amorphous Ga57Si43 oxynitride with 35% N by ML-r²SCAN with HSE06's shift (remark: a learned potential made the glass; this method failed a lab check) => predicted Eg (Tauc) 3.80 eV
FeW8Ti7C16 (P-1, triclinic) by ML-r²SCAN => shear modulus 219 GPa
ScSn2 (P6222), (11-21) surface by ML-r²SCAN => work function φ 3.95 eV
Y2C on Si(110) by ML-r²SCAN with HSE06 band edges (remark: this method failed a lab check) => Ec − EF at the interface 0.40 eV
Cr3W2B4 (011) surface (P21/c, monoclinic) by an ML model of the study of adsorption in HSE06+D4 (starting from r²SCAN's structures) => E_ads(H) from HSE06+D4 -1.11 eV
Al(111) on Si2N2O(110) (sinoite structure) by ML-r²SCAN+rVV10 with HSE06 band edges => Ec − EF at the interface 3.76 eV
orthorhombic SrZnO2 (101) with a tetragonal CoPt (001) overlayer by ML-r²SCAN+rVV10 (remark: this method failed a lab check) => separation work 1.49 J/m²
Be2Zr2I (0001) surface (P63/mmc, hexagonal) by ML-r²SCAN+D4 => surface formation energy 0.41 J/m²
amorphous Si0.8Hf0.2O1.71N0.19 on 4H-SiC by ML-r²SCAN with hybrid band edges (remark: a learned potential made the glass; this method failed a lab check) => conduction-band offset ΔEc (barrier for electrons) 2.35 eV
AlN (0001) with a VIr overlayer by ML-r²SCAN with HSE06 band edges (remark: this method failed a lab check) => Ec − EF at the interface 3.17 eV
amorphous Al0.53Ti0.31La0.16O1.66 by ML-r²SCAN+rVV10 (remark: a learned potential made the glass) => elastic modulus 122 GPa
amorphous Si0.38Zn0.35In0.18Al0.09O1.52 by ML-r²SCAN+rVV10 (remark: a learned potential made the glass) => formation energy -2.37 eV atom⁻¹
Mg2CaO2I2 (C2/m) by ML-HSEsol => static dielectric constant 9.7
KCuBr3 (P21/c) by ML-r²SCAN+rVV10 => effective mass of electrons 8.0 m_0
Zr4NbAsSb2 (C2/m), (10-1) surface by ML-r²SCAN => work function φ 3.82 eV
amorphous Ta88Cu12 by ML-r²SCAN (remark: a learned potential made the glass) => volumetric mass density 15.50 g/cm^3
Bi4KSe5 (C2/m, monoclinic) by ML-r²SCAN => B0 34.5 GPa
AgNiCu2Sb2 (I212121) by ML-r²SCAN+rVV10 => B0 109 GPa
Mg2Ni3Si-type GaRh3Sm2 by ML-r²SCAN (remark: without LO-TO splitting) => highest optical phonon frequency at Γ 241 cm^-1
La4SGe2Se (P2/m), Ge and S on each other's sites, charge: 0 by ML-r²SCAN+rVV10 => defect formation energy E_form of a closely spaced antisite pair 0.16 eV
Ag5TiF8 (P1, triclinic) by ML-r²SCAN => effective mass of electrons 0.76 m_0
CoTa–HfSiO4 interface by ML-r²SCAN (remark: a learned potential made the glass) => work of separation with slabs frozen at the interface geometry 1.94 J/m²
monolayer PtTe2 on Re(10-10) by ML-r²SCAN+rVV10 with HSE06 band edges (remark: this method failed a lab check) => Ec − EF at the interface 1.15 eV
amorphous As34Se49S17 by ML-HSE (remark: a learned potential made the glass) => predicted bandgap without tail states 2.28 eV